Estimated by a model fitted to DFT

Task: estimate the surrogate r2SCAN result for Cu_Si + V_Si complex with charge -1 in 4H-SiC.
Answer: activation energy for migration 3.78 eV